Estimates only: a machine-learned model predicted what each named method would give, and no value below is a calculation or measurement. Some random noise has been added.

The predicted segregation energy per atom (most stable interface position minus a position inside the semiconductor) for ScPd2Ga on Si(001) with Na at an interstitial site at the interface (remark: an idealized interface), using estimated r2SCAN, is -1.31 eV.
With exchange and correlation described by estimated r2SCAN, the segregation energy (best interface site versus semiconductor bulk, negative values favour pile-up) for an interstitial Ni atom at the junction of WSi2 and Si(001) (remark: an idealized interface) is about -1.5 eV.
In the case of substitutional Be in the interfacial region of Hf5Si3/SiGe(110) (remark: an idealized interface), the interfacial segregation energy from estimated r2SCAN is -1.37 eV.
Applied to one B atom in place of a host Si atom at the plane of contact between amorphous Hf0.5Zr0.5O1.45N0.36 and Si(001) (remark: an idealized interface; a learned potential made the glass), estimated r2SCAN gives the segregation energy (final minus initial energy as the dopant leaves the semiconductor interior for the best interface site) as 0.1 eV.
Question: For interstitial Ti in the interfacial region of YGa6/Si(111) (remark: an idealized interface), what is the interface segregation energy (lowest-energy interface site minus semiconductor bulk site) in estimated r2SCAN? Answer: about -1.0 eV.
For the segregation energy (minimum dopant energy over interface sites minus its energy within the semiconductor) of an interface between Zr and Si(111) containing substitutional Ga on the Si site (remark: an idealized interface), estimated r2SCAN yields about -0.94 eV.
The estimated r2SCAN number for the bulk-to-interface transfer energy (dopant energy at the best interface site minus that in the semiconductor) of a single W interstitial at the boundary between Si(111) and a film of TaN (remark: an idealized interface) is -0.7 eV.
This section concerns a substitutional Sn atom at the interface of Si(001) with an overlayer of amorphous SnO2 (remark: an idealized interface; a learned potential made the glass), whose interface segregation energy (lowest-energy interface site minus semiconductor bulk site) in estimated r2SCAN is -0.4 eV.
The estimated r2SCAN result for the interfacial segregation energy (energy at the preferred interface site, taking the semiconductor interior as zero) of a single N atom replacing Si at the interface that Si(001) forms with Sc5Sn3 (remark: an idealized interface) is -2.87 eV.
